A fitted model's guesses for possibly hypothetical materials.

ML-r2SCAN+rVV10 with HSE06 band edges run on mullite-type Bi2Al4O9 (010)/cubic zinc telluride (110) heterointerface finished: valence band offset (Bi2Al4O9 relative to ZnTe) = -2.3 eV
ML-r2SCAN+rVV10 with HSE06 band edges run on F-43m BP(110) on Fm-3m RbH(100), fit 2 finished: valence band offset (BP relative to RbH) = -0.6 eV
ML-r2SCAN+rVV10 with HSE06 band edges run on P4/nmm PbClF(001) on I-42d CuInSe2(110) finished: valence band offset (PbClF relative to CuInSe2) = -2.7 eV
ML-r2SCAN+rVV10 with HSE06 band edges run on tetragonal cadmium tin arsenide (110)/orthorhombic rhodium(III) sulfide (100) heterointerface finished: valence band offset (CdSnAs2 relative to Rh2S3) = 0.2 eV
ML-r2SCAN+rVV10 with HSE06 band edges run on cubic calcium telluride (100)/tetragonal tungsten trioxide (001) heterointerface finished: valence band offset (CaTe relative to WO3) = 2.4 eV
ML-r2SCAN+rVV10 with HSE06 band edges run on cubic calcium fluoride (111)/trigonal MgBe2N2 (0001) heterointerface, fit 2 finished: valence band offset (CaF2 relative to MgBe2N2) = -5.5 eV
ML-r2SCAN+rVV10 with HSE06 band edges run on Fd-3m Gd2Ti2O7(100) on I4/mmm Ba2ZnN2(110) (remark: 4f levels left out) finished: valence band offset (Gd2Ti2O7 relative to Ba2ZnN2) = -2.6 eV
ML-r2SCAN+rVV10 with HSE06 band edges run on tetragonal Ga2AsP (100) [zincblende (110)]/tetragonal zinc germanium phosphide (110) heterointerface finished: valence band offset (Ga2AsP relative to ZnGeP2) = 0.2 eV